## LaPtSn in P-62m, La migration by the vacancy mechanism, path: the easiest
ML-r2SCAN on a learned potential's paths results
migration energy ΔEm: 2.10 eV